# Properties predicted by machine learning for materials that may not exist

Ba9Zr8GeO27 (space group P-31m); ML-r2SCAN, of the electrons alone, at long wavelengths; refractive index: 2.1
Ba2YInO5 (space group Cmc21, no. 36); ML-HSE06+D3, of the electrons alone, at long wavelengths; refractive index: 1.9
Li5TaO5 (space group I-43m, no. 217); ML-hybrid DFT (HSE06); refractive index: 1.8
BiMg2O2(VO4) (space group P21, no. 4); ML-DFT (r2SCAN); refractive index: 2.0
In(SeO3)F (space group P-1, no. 2); ML-DFT (r2SCAN); refractive index: 1.8
Zn3SiO5 (space group P63mc, no. 186); ML-DFT (r2SCAN); refractive index: 1.8
SrCr2O4 (space group Pnma); ML-hybrid DFT (HSE06); refractive index: 2.1
Sm2Bi2Mn3O12 (space group I4/mmm, no. 139); ML-hybrid DFT (HSE06); refractive index: 2.6
CaCu3O4 (space group Cmmm, no. 65); ML-hybrid DFT (HSE06); refractive index: 2.2
Ba4PoS3 (space group C2/m, no. 12); ML-hybrid DFT (HSE06); refractive index: 2.2
Nb2In4GaSnBO14 (space group P-1); ML-hybrid DFT (HSE06); refractive index: 2.2
SrV8O16 (space group P-1, no. 2); ML-PBEsol+U; refractive index: 3.0